Properties predicted by machine learning for known or invented materials (not calculations).

- (311) GdB2C surface (Pbam): ML-RPBE RPBE adsorption energy of N -1.45 eV
- InxAl1−xAs (x = 0.625)/InxGa1−xAs (x = 0.375) heterostructure on InAs(001): ML-HSE06 with spin–orbit coupling (remark: this method failed a lab check) ΔEc (In0.375Ga0.625As relative to In0.625Al0.375As) -0.38 eV